Estimated by a model fitted to DFT

Within estimated HSE06, Be on Zn's site next to S on O's site in wurtzite ZnO [P63mc] is found to have an E_bind ((Be_{Zn}-S_{O})^+ from Be_{Zn}^+ + S_{O}^0, > 0 is attractive) of 0.49 eV. Within ML-predicted HSE06, the As_{O}-Ti_{Hf} complex in monoclinic hafnium dioxide [P2_1/c] (remark: shallow levels aren't counted) is found to have a (2-/3-) thermodynamic transition level above the valence band edge of 5.67 eV. The N_{O}-F_{i} complex in alpha-stannous oxide [P4/nmm] was studied in ML-estimated HSE06 (remark: shallow levels aren't counted), where its (0/2-) thermodynamic transition level above the valence band edge equals 0.58 eV. The F_{P}-Ga_{P} complex in zincblende indium(III) phosphide [F-43m] was studied in estimated HSE06 (remark: shallow levels aren't counted), where its (3+/2+) thermodynamic transition level below the conduction band edge equals 1.34 eV. Vacancy-assisted diffusion of substitutional In on Zr sites in tetragonal zirconium oxide (-5 charge state) was studied in ML-HSE06, where its migration barrier equals 2.76 eV. The H_{i}-Na_{i} complex in diamond (carbon) was studied in ML-predicted HSE06, where its E_bind ((H_{i}-Na_{i})^0 from H_{i}^- + Na_{i}^+, > 0 is attractive) equals 2.14 eV. Within ML-predicted HSE06, the Ge_{Si}-Sb_{C} complex in 4H-silicon carbide is found to have an E_bind ((Ge_{Si}-Sb_{C})^+ from Ge_{Si}^0 + Sb_{C}^+, > 0 is attractive) of -0.14 eV. The La_{Y}-Cu_{i} complex in cubic yttrium(III) oxide was studied in surrogate HSE06 (remark: shallow levels aren't counted), where its (+/-) thermodynamic transition level above the valence band edge equals 4.76 eV. Zr on Si's site next to interstitial H in β-Si3N4 [P63/m] was studied in estimated HSE06, where its E_bind (neutral pair from neutral constituents, > 0 is attractive) equals 0.63 eV. The Hf_{Ga}-La_{Ga} complex in beta-gallia was studied in ML-estimated HSE06, where its E_bind (Fermi level at the host's own trapped hole's level, > 0 is attractive) equals -0.13 eV. Within estimated HSE06, the Ta_{Ga}-Ta_{Ga} complex in cubic gallium(III) arsenide is found to have an E_bind ((Ta_{Ga}-Ta_{Ga})^+ from Ta_{Ga}^0 + Ta_{Ga}^+, > 0 is attractive) of 0.38 eV. As on B's site next to Y on B's site in cubic BAs [F-43m] was studied in surrogate HSE06, where its E_bind (Fermi energy at the valence band edge, > 0 is attractive) equals 0.06 eV. Within ML-HSE06, Mn on Zn's site next to Sc on Zn's site in zinc-blende ZnSe [F-43m] is found to have an E_bind ((Mn_{Zn}-Sc_{Zn})^0 from Mn_{Zn}^- + Sc_{Zn}^+, > 0 is attractive) of 0.49 eV. The Lu_{Al}-Ta_{Al} complex in corundum (aluminium oxide) was studied in ML-estimated HSE06 (remark: shallow levels aren't counted), where its (2+/+) thermodynamic transition level above the valence band edge equals 4.59 eV. Cl diffusing interstitially in rocksalt magnesia (+1 charge state) was studied in ML-predicted HSE06, where its migration barrier equals 1.51 eV. Sb on Ti's site next to interstitial F in tetragonal SrTiO3 [I4/mcm] was studied in ML-predicted HSE06, where its E_bind ((Sb_{Ti}-F_{i})^0 from Sb_{Ti}^+ + F_{i}^-, > 0 is attractive) equals -0.01 eV. The Cl_{O}-Sn_{Ge} complex in α-quartz germanium oxide [P3_121] was studied in ML-HSE06 (remark: shallow levels aren't counted), where its (+/0) thermodynamic transition level above the valence band edge equals 4.75 eV. A pair made of an interstitial Co atom and B substituting for Zn in zinc-blende ZnS was studied in ML-estimated HSE06, where its E_bind (Fermi energy at mid-gap, > 0 is attractive) equals -0.06 eV. B on Cu's site next to Fe on Cu's site in Cu2O [Pn-3m] was studied in ML-estimated HSE06 (remark: shallow levels aren't counted), where its (2+/+) thermodynamic transition level below the conduction band edge equals 1.42 eV. Within estimated HSE06, In on B's site next to Y on B's site in h-BN [P63/mmc] is found to have an E_bind (neutral pair from neutral constituents, > 0 is attractive) of 0.35 eV. Within ML-estimated r2SCAN, B migration by the interstitial mechanism in GaSb [F-43m] (zinc-blende, charge -1) is found to have a migration barrier of 0.77 eV. Within ML-predicted HSE06, the Fe_{La}-Sr_{La} complex in hexagonal lanthanum(III) oxide [P-3m1] is found to have an E_bind ((Fe_{La}-Sr_{La})^4- from Fe_{La}^3- + Sr_{La}^-, > 0 is attractive) of -0.18 eV. The La_{Mo}-S_{i} complex in 2H-molybdenum(IV) sulfide was studied in estimated HSE06 (remark: shallow levels aren't counted), where its acceptor ionization energy (0/-) equals 0.73 eV. Within estimated r2SCAN, Si diffusing interstitially in rutile titania (neutral) is found to have a migration barrier of 1.08 eV.